Formula  Symmetry  System  Method  Remark  Result
tetragonal Ga2Ru2Nd  No. 139  -  ML-r²SCAN  4f levels left out  estimated Eg 0.00 eV
Ga0.125In0.875As/GaP0.375As0.625 heterojunction, strained to InP (001)  -  -  ML-HSE06+SOC  this method failed a lab check  valence band step from the second layer to the first layer 0.02 eV
monoclinic YMg3N3  No. 14  (100)-oriented surface, from the bulk band edges  ML-HSE06  -  ionization potential (IP) 3.93 eV
NbPd3 on top of GaN(0001)  -  -  ML-r²SCAN  -  energy per unit interface area 1.49 J m-2
monoclinic IrRh3Zr4  No. 6  -  ML-r²SCAN  -  incompressibility 168 GPa
NiZn on diamond(111)  -  -  ML-r2SCAN with HSE06 band edges  this method failed a lab check  Ec − EF at the interface 4.27 eV
Ba3LaRuPtO9  P63mc  -  ML-r²SCAN  -  conduction-band effective mass 5.5 m_e
hexagonal FeGaAl2Dy3Se7S3  No. 173  -  ML-r2SCAN and r2SCAN+rVV10  -  ion-clamped dielectric constant 6.88
C18H33N3O5  P1  -  ML-r2SCAN+rVV10  -  incompressibility 12.8 GPa
orthorhombic HgAg2O2  No. 18  -  ML-r²SCAN  -  directionally averaged lattice thermal conductivity κl at room temperature for a monoisotopic composition (Peierls–Boltzmann equation, r2SCAN) 1.51 W/m-K
monoclinic ReBiCaO6  No. 4  -  ML-r2SCAN0  -  static εr 14.5
SrMg4ScP2O4  C2/m  -  ML-r2SCAN, from the Fermi surface  -  average plasma frequency 2.16 eV
Cd(0001) on a Zr-terminated SrZrO3(010) (orthorhombic perovskite structure) substrate  -  -  ML-r2SCAN+rVV10  this method failed a lab check  reversible work per unit area to separate the interface into two free surfaces 0.67 J m-2
triclinic SmGeB7Pb3O17  No. 2  -  ML-r²SCAN  without LO-TO splitting  top zone-centre optical mode 1443 cm⁻¹
Pt3Sn(111) on MgO(110) (rock salt structure)  -  -  ML-r2SCAN+rVV10 with HSE06 band edges  -  Ec − EF at the interface 3.46 eV
film of hexagonal MoS2(0001) on kesterite-type Cu2ZnSnS4(100)  -  -  ML-r2SCAN+rVV10 with HSE06 band edges  -  valence band step from the substrate to the film 0.76 eV
orthorhombic RuNi2S4  No. 74  -  ML-r²SCAN  -  incompressibility 113 GPa
film of cubic Sc2O3(100) on monoclinic Ga2O3(100)  -  -  ML-r2SCAN+rVV10 with HSE06 band edges  -  valence band step from the substrate to the film 0.57 eV
orthorhombic Ga2Rh2Sc  No. 71  -  ML-r²SCAN  -  plasma frequency ωp 4.97 eV
WB2 on AlGaSb2(110)  -  -  ML-r²SCAN  -  energy per unit interface area 1.52 J m-2
tetragonal Cu4GeO4  No. 119  -  ML-r2SCANh  -  ion-clamped dielectric constant 5.24
rhombohedral Sn3SbAs  No. 160  -  ML-r2SCAN+rVV10  -  shear modulus 26.0 GPa
rhombohedral In2Sr3O6  No. 166  -  ML-r²SCAN  -  incompressibility 107 GPa
cubic SnFeBa2O6  No. 225  (100)-oriented surface  ML-RPBE  -  RPBE Ead(CO) -0.68 eV